These calculated values have been blurred a little, so none is exact

We ran approximate hybrid DFT (HSE06) on a complex of As-site C and Ga-site In in zinc-blende GaAs (F-43m) and found that its E_bind (> 0 is attractive) for C_As⁻¹ + In_Ga⁰ -> (C_As–In_Ga)⁻¹ is -0.3 eV.

When Pd hopping between interstitial positions in rock-salt MgO (charge state +2) is calculated with approximate hybrid DFT (HSE06), the migration barrier for 3D percolation is 1.77 eV.

We ran approximate hybrid DFT (HSE06) on a complex of O-site C and Ga-site In in beta-Ga₂O₃ (remark: the host may rearrange around C_O–In_Ga(+2); the host may rearrange around C_O(+2)) and found that its E_bind (> 0 is attractive) for C_O⁺² + In_Ga⁰ -> (C_O–In_Ga)⁺² is -0.29 eV.

When a complex of Te at a substitutional site and N at an interstitial site in diamond cubic Si is calculated with approximate hybrid DFT (HSE06), the E_bind (> 0 is attractive) for Te_Si⁺¹ + Nᵢ⁰ -> (Te_Si–Nᵢ)⁺¹ is 1.37 eV.

We ran approximate DFT (r2SCAN) on Zn hopping between interstitial positions in α-quartz GeO₂ (charge state +2) and found that its barrier to migration in the [0 0 1] direction is 0 eV.

We ran approximate hybrid DFT (HSE06) on a complex of N-site O and a N vacancy in β-Si₃N₄ and found that its E(+2/0) - E_VBM is 2.33 eV.

When C on O's site next to Zr on Al's site in α-Al2O3 (R-3c) is calculated with approximate hybrid DFT (HSE06), the E_bind (> 0 is attractive) for C_O⁺² + Zr_Al⁺¹ -> (C_O–Zr_Al)⁺³ is 0.02 eV.

We ran approximate hybrid DFT (HSE06) on a complex of H at an interstitial site and the N self-interstitial in wurtzite AlN (P6₃mc) and found that its E_bind (> 0 is attractive) for Hᵢ⁺¹ + Nᵢ⁺¹ -> (Hᵢ–Nᵢ)⁺² is -0.82 eV.

We ran approximate hybrid DFT (HSE06) on a complex of Zr-site Sr and Zr-site Sr in monoclinic ZrO₂ (remark: the host may rearrange around Sr_Zr–Sr_Zr(0); the host may rearrange around Sr_Zr–Sr_Zr(-2)) and found that its E(0/−2) - E_VBM is 1.05 eV.

When a complex of Cd-site Ag and Cd-site In in zinc-blende CdTe is calculated with approximate hybrid DFT (HSE06), the E_bind (> 0 is attractive) for neutral defects is 1.39 eV.

We ran approximate hybrid DFT (HSE06) on Mg on Hf's site next to Si on Hf's site in monoclinic HfO2 (P21/c) (remark: the host may rearrange around Mg_Hf–Si_Hf(+1); a lower state of Mg_Hf–Si_Hf(+1) may be missing; the host may rearrange around Mg_Hf–Si_Hf(0)) and found that its E(+1/0) - E_VBM is 0.5 eV.

We ran approximate hybrid DFT (HSE06) on a complex of Hf-site Ga and Hf-site Sr in monoclinic ordered Hf₀.₅Zr₀.₅O₂ (Pc) (an ordered alloy) (remark: the host may rearrange around Ga_Hf–Sr_Hf(-1)) and found that its E_bind (> 0 is attractive) for Ga_Hf⁻¹ + Sr_Hf⁰ -> (Ga_Hf–Sr_Hf)⁻¹ is 1.3 eV.